CuAl₂(101) (I4/mcm)/CaF₂(110) (Fm3̄m) interface, lattice match 2 by ML-r²SCAN+rVV10 (remark: this method failed a lab check) → work of separation 0.61 J/m²